# Output of a DFT surrogate for materials that may not exist (not simulated directly)

* TaOAt2 (C2/m): ML-r2SCAN+rVV10 energy offset between the first and second valence bands 0.35 eV
* RaAcInPS6 (P-1): ML-r2SCAN band gap Eg neglecting spin-orbit coupling (r2SCAN) 2.3 eV
* CSV₂ (No. 194), neutral S vacancy, μ_S at the S-rich limit: ML-r2SCAN change in total magnetic moment 0.0 μB
* NaNbOI4 (C2): ML-r2SCAN+rVV10 shifted to the HSE06 gap long-wavelength refractive index 2.6